formula, space group, case, method, remark, result
BeTe(110)/Sr₂Sn(001) stack, -, -, ML-r²SCAN+rVV10, this method failed a lab check, W_sep 0.78 J/m²
hexagonal Ta₄AuC₃ (tantalum gold carbide), "P6₃/mmc, hexagonal", (101̄0) surface, ML-r2SCAN meta-GGA, -, work function 3.94 eV
a-SiO₂/a-HfO₂ (oxide layer: 50% Ba + 50% Eu), -, -, ML-r2SCAN meta-GGA, a learned potential made the glass; this method failed a lab check; the HfO2 is largely crystalline, V_th shift -0.968 V
monoclinic Tl₂Bi₃Te₆ (thallium bismuth telluride), "C2, monoclinic", -, ML-r²SCAN+rVV10, -, shear elastic modulus 12.3 GPa
"amorphous LaAlSiOxNy (La:Al:Si = 76:16:8, O:N = 94:6)", -, -, ML-r²SCAN with HSE06's shift, a learned potential made the glass; this method failed a lab check, predicted optical band gap (Tauc) 4.18 eV
ZnNi13, Fm-3c, -, ML-r2SCAN meta-GGA, -, B_0 206 GPa
hexagonal MgAlTe₂ (magnesium aluminum telluride), "P6̄m2, hexagonal", -, ML-HSE06 hybrid DFT, -, ΔE_f -0.63 eV atom⁻¹
HfAlSi, Cmcm, (010) surface, ML-r2SCAN meta-GGA, -, work function 4.07 eV
tetragonal SrAu₅Al intermetallic, "I4̄m2, tetragonal", (1110) surface, ML-RPBE, -, RPBE adsorption energy of H -0.02 eV
orthorhombic NiCo₂BeGe₂ (nickel cobalt beryllium germanide), "Cmmm, orthorhombic", (010) surface, ML-r2SCAN meta-GGA, -, specific surface energy 1.17 J/m²
tetragonal Rb₄LuAl₄Ga₁₁As₆P₁₆, "I4̄2m, tetragonal", -, ML-r2SCAN meta-GGA, -, ε_∞ (r2SCAN) 9.4
Hf4N5, I4/m, (130) surface, ML-RPBE, -, *HCOO adsorption energy ΔE from RPBE -2.23 eV
hexagonal Y₂RhS (yttrium rhodium sulfide), "P6₃/mmc, hexagonal", (101̄4) surface, ML-RPBE, -, RPBE adsorption energy of N -0.98 eV
SiRu on amorphous ZrO2, -, -, ML-r2SCAN meta-GGA, a learned potential made the glass; this method failed a lab check, effective work function 4.14 eV
monoclinic Li₄VCr₃F₁₇ (lithium vanadium chromium fluoride), "Cm, monoclinic", -, ML-r²SCAN+U and HSE06, -, static relative permittivity 6.6
amorphous B₀.₄₆Ge₀.₄₃Si₀.₁₁O₁.₇₇, -, -, ML-r²SCAN with HSE06's shift, a learned potential made the glass; this method failed a lab check, predicted optical band gap (Tauc) 5.92 eV